Estimated by a model fitted to DFT

## rhombohedral LaAlO3 (space group R-3c), Hf on Al's site next to Ta on La's site
ML-predicted hybrid DFT (HSE06) results
remark: shallow levels aren't counted
(2+/3+) thermodynamic transition level above the valence band edge: 3.8 eV

## monoclinic hafnium oxide, O_i–Ni_Hf pair
ML-estimated hybrid DFT (HSE06) results
remark: shallow levels aren't counted
(+/2+) thermodynamic transition level above the valence band edge: 0.72 eV

## alpha-quartz silica, C_i–N_O pair
ML-hybrid DFT (HSE06) results
remark: shallow levels aren't counted
(3−/−) thermodynamic transition level above the valence band edge: 6.99 eV

## zircon-type ZrSiO4, F_i–Sn_Zr pair
estimated hybrid DFT (HSE06) results
remark: shallow levels aren't counted
(3−/−) thermodynamic transition level above the valence band edge: 5.21 eV

## 3C-SiC (space group F-43m), La on C's site next to Zn on Si's site
ML-predicted hybrid DFT (HSE06) results
remark: shallow levels aren't counted
(+/2+) thermodynamic transition level above the valence band edge: 0.34 eV

## θ-Al2O3 (space group C2/m), N on O's site next to Si on O's site
ML-hybrid DFT (HSE06) results
remark: shallow levels aren't counted
(3+/5+) thermodynamic transition level above the valence band edge: 0.36 eV

## wurtzite AlN (space group P63mc), Mo on Al's site next to Sc on Al's site
ML-estimated hybrid DFT (HSE06) results
remark: shallow levels aren't counted
(2+/3+) thermodynamic transition level above the valence band edge: 0.94 eV

## HfSiO4 (space group I41/amd), S on O's site next to Ti on Hf's site
ML-predicted hybrid DFT (HSE06) results
remark: shallow levels aren't counted
(−/0) thermodynamic transition level above the valence band edge: 3.9 eV

## wurtzite gallium nitride (space group P63mc, #186), Na_i–Cu_i pair
ML-predicted hybrid DFT (HSE06) results
remark: shallow levels aren't counted
(0/2+) thermodynamic transition level above the valence band edge: 2.61 eV

## zinc-blende indium phosphide (space group F-43m, #216), C_i–Cl_P pair
estimated hybrid DFT (HSE06) results
remark: shallow levels aren't counted
(0/+) thermodynamic transition level above the valence band edge: 0.86 eV

## beta-silicon nitride, Na_Si–Ge_Si pair
ML-predicted hybrid DFT (HSE06) results
remark: shallow levels aren't counted
(−/0) thermodynamic transition level above the valence band edge: 1.03 eV

## monoclinic gallium oxide, Vac_Ga–O_Ga pair
estimated hybrid DFT (HSE06) results
remark: shallow levels aren't counted
(4−/3−) thermodynamic transition level above the valence band edge: 3.95 eV